At the ML-r²SCAN level, the interface between lanthanum tristannide and Ga₂AsSb(001) shows a γ_int of 0.03 J/m².